Estimates, from a fitted model

# ML-estimated polycrystalline shear modulus [gigapascals]
Si2P2O (space group Cmc21): 33
MgTi6SiC4: 130
ZrMnFe: 67
Zr0.95Ru0.05O2 (space group P21/c): 90
silver(I) phosphide (Ag3P): 25
CeGa3: 46
Pr6Mn4Te6O25: 39
Ti3Al1.1C1.77N0.03: 120